{"compound": "a-P2O3 on top of single-layer tungsten disulfide", "method": "ML-r2SCAN with hybrid band edges", "remark": "a learned potential made the glass; this method failed a lab check", "electron barrier [eV]": 2.62}
{"compound": "a-Ti0.9Sm0.1O1.19N0.51 on top of Si3Ge", "method": "ML-r2SCAN with hybrid band edges", "remark": "a learned potential made the glass; this method failed a lab check; 4f levels left out", "electron barrier [eV]": 0.13}
{"compound": "a-Sn0.5Sm0.5O1.07N0.46 on top of gallium nitride", "method": "ML-r2SCAN with hybrid band edges", "remark": "a learned potential made the glass; this method failed a lab check; 4f levels left out", "electron barrier [eV]": -0.27}
{"compound": "a-CaO on top of SiGe3", "method": "ML-r2SCAN with hybrid band edges", "remark": "a learned potential made the glass; this method failed a lab check", "electron barrier [eV]": 1.70}
{"compound": "a-Si0.8Ge0.2O1.71N0.19 on top of single-layer molybdenum disulfide", "method": "ML-r2SCAN with hybrid band edges", "remark": "a learned potential made the glass; this method failed a lab check", "electron barrier [eV]": 2.39}
{"compound": "amorphous Si0.6Ge0.4O2 on Si", "method": "ML-r2SCAN with hybrid band edges", "remark": "a learned potential made the glass; this method failed a lab check", "electron barrier [eV]": 2.04}
{"compound": "a-Si0.6Al0.4O1.54N0.17 on top of silicon", "method": "ML-r2SCAN with hybrid band edges", "remark": "a learned potential made the glass; this method failed a lab check", "electron barrier [eV]": 2.24}
{"compound": "a-Hf0.9Al0.1Se1.19N0.51 on top of single-layer molybdenum disulfide", "method": "ML-r2SCAN with hybrid band edges", "remark": "a learned potential made the glass; this method failed a lab check", "electron barrier [eV]": 1.36}
{"compound": "a-Si0.7Y0.3O1.85 on top of single-layer molybdenum diselenide", "method": "ML-r2SCAN with hybrid band edges", "remark": "a learned potential made the glass; this method failed a lab check", "electron barrier [eV]": 2.37}
{"compound": "amorphous Ti0.8Hf0.2O2 on Si3Ge", "method": "ML-r2SCAN with hybrid band edges", "remark": "a learned potential made the glass; this method failed a lab check", "electron barrier [eV]": 0.42}
{"compound": "amorphous LuPrO3 on 4H-SiC", "method": "ML-r2SCAN with hybrid band edges", "remark": "a learned potential made the glass; this method failed a lab check; 4f levels left out", "electron barrier [eV]": -0.06}
{"compound": "amorphous Nb1O2.14N0.24 on GaAs", "method": "ML-r2SCAN with hybrid band edges", "remark": "a learned potential made the glass; this method failed a lab check", "electron barrier [eV]": 0.41}
{"compound": "a-Nd2O3 on top of InAlAs2", "method": "ML-r2SCAN with hybrid band edges", "remark": "a learned potential made the glass; this method failed a lab check; 4f levels left out", "electron barrier [eV]": 1.54}
{"compound": "amorphous AlGaO3 on monolayer WSe2", "method": "ML-r2SCAN with hybrid band edges", "remark": "a learned potential made the glass; this method failed a lab check", "electron barrier [eV]": 0.14}
{"compound": "a-Ga0.7Tb0.3O1.29N0.14 on top of gallium nitride", "method": "ML-r2SCAN with hybrid band edges", "remark": "a learned potential made the glass; this method failed a lab check; 4f levels left out", "electron barrier [eV]": 0.70}
{"compound": "a-Fe0.6Si0.4O1.7 on top of gallium nitride", "method": "ML-r2SCAN with hybrid band edges", "remark": "a learned potential made the glass; this method failed a lab check", "electron barrier [eV]": 1.88}